Within ML-r2SCAN+rVV10 with HSE06 band edges, the bromine vacancy in triclinic C10H11BrN4 (P-1) (remark: further charges may be stable) is found to have a transition level above valence band (+1/0) of 1.18 eV. Oxygen-site chlorine in hexagonal BaZn(BO3)F (P-6) was studied in ML-DD-RSH-CAM (remark: further charges may be stable), where its transition level above valence band (+1/0) equals 6.48 eV. Within ML-HSE, an interstitial hydrogen atom in orthorhombic MgHg2S3 (Imm2) (remark: further charges may be stable) is found to have a transition level above valence band (+1/0) of 1.56 eV. Oxygen-site fluorine in orthorhombic Ca3MgO4 (Cmmm) was studied in ML-HSE (remark: further charges may be stable), where its transition level above valence band (+1/0) equals 5.57 eV. Actinium-site protactinium in trigonal Ac2O2Se (P-3m1) was studied in ML-HSE (remark: further charges may be stable), where its transition level above valence band (+1/0) equals 2.80 eV. Within ML-r2SCAN with HSE06 band edges, sulfur-site magnesium in tetragonal hydrogen sulfide (I41/acd) (remark: further charges may be stable) is found to have a transition level above valence band (+1/0) of 2.71 eV. Arsenic-site bromine in boron subarsenide (B6As) was studied in ML-DD-RSH-CAM (remark: further charges may be stable), where its transition level above valence band (+1/0) equals 2.28 eV. Within ML-DD-RSH-CAM, F on Te's site in Cd4TeSe2S (I-42m) (remark: further charges may be stable) is found to have a transition level above valence band (+1/0) of 1.98 eV. Within ML-r2SCAN with HSE06 band edges, a native oxygen interstitial in trigonal Ca2ZnO3 (P-3m1) (remark: further charges may be stable) is found to have a transition level above valence band (+1/0) of 0.87 eV. Within ML-HSE, Y vacancy in Y3AlO6 (Cmc21) (remark: further charges may be stable) is found to have a transition level above valence band (+1/0) of 1.07 eV. The phosphorus vacancy in orthorhombic CdSnAsP (I212121) was studied in ML-r2SCAN with HSE06 band edges (remark: further charges may be stable), where its transition level above valence band (+1/0) equals 0.46 eV. Within ML-r2SCAN with HSE06 band edges, zinc-site terbium in ordoñezite (zinc antimonate) (remark: further charges may be stable; 4f levels left out) is found to have a transition level above valence band (+1/0) of 2.71 eV. The beryllium vacancy in tetragonal BeGeO3 (I41/a) was studied in ML-r2SCAN with HSE06 band edges (remark: further charges may be stable), where its transition level above valence band (+1/0) equals 1.41 eV. Gold-site barium in tetragonal Zn2AuGaSe4 (I-42m) was studied in ML-r2SCAN+rVV10 with HSE06 band edges (remark: further charges may be stable), where its transition level above valence band (+1/0) equals 1.35 eV. Within ML-r2SCAN+rVV10 with HSE06 band edges, germanium-site antimony in tetragonal Cu2MgGeTe4 (I-42m) (remark: further charges may be stable) is found to have a transition level above valence band (+1/0) of 0.46 eV. Within ML-r2SCAN+rVV10 with HSE06 band edges, Sn vacancy in MgSnAsP (I212121) (remark: further charges may be stable) is found to have a transition level above valence band (+1/0) of 0.33 eV.